B₈Ca₂Cr₃Mo₃O₂₄ (space group Cmme)
functional: ML-r2SCAN+U
bulk modulus under hydrostatic loading: 182 GPa

kappa-O₃Re₄Zr₉
functional: ML-r2SCAN meta-GGA
bulk modulus under hydrostatic loading: 189 GPa

C₃NO₄Sc₈ (space group R-3m)
functional: ML-r2SCAN meta-GGA
bulk modulus under hydrostatic loading: 184 GPa

Ca₅O₁₅Ta₃TiZr (space group Cm)
functional: ML-r2SCAN meta-GGA
bulk modulus under hydrostatic loading: 165 GPa

As2TaTe6 (space group C2/m)
functional: ML-r2SCAN+rVV10
bulk modulus under hydrostatic loading: 29 GPa

Au₃Pr₂Ti₅ (space group Ibam)
functional: ML-r2SCAN meta-GGA
bulk modulus under hydrostatic loading: 100 GPa

Hf₃ScTe₆ (space group C2/m)
functional: ML-r2SCAN meta-GGA
bulk modulus under hydrostatic loading: 53 GPa

Sr₃Te (space group Pm-3m)
functional: ML-r2SCAN+rVV10
bulk modulus under hydrostatic loading: 22 GPa

La₄Ni₂PtSc₂Zn₆ (space group I4/mmm)
functional: ML-r2SCAN meta-GGA
bulk modulus under hydrostatic loading: 71 GPa

N₂PtTa (space group I-4m2)
functional: ML-r2SCAN meta-GGA
bulk modulus under hydrostatic loading: 263 GPa

Ba2Au3SiGa4 (space group P-4m2)
functional: ML-r2SCAN meta-GGA
bulk modulus under hydrostatic loading: 68 GPa

Ba₃Pd₂Pt₃Zn₃Zr (space group P2/c)
functional: ML-r2SCAN meta-GGA
bulk modulus under hydrostatic loading: 61 GPa